Estimated by a model fitted to DFT

With estimated r2SCAN+rVV10, we obtain for the BiNbO4(110)/Rb2O(110) interface a work of separation of 1.49 J/m2.

Calculations on the TiB(210)/IrSi(101) interface with estimated r2SCAN+rVV10 yield a work of separation of 3.68 J/m2.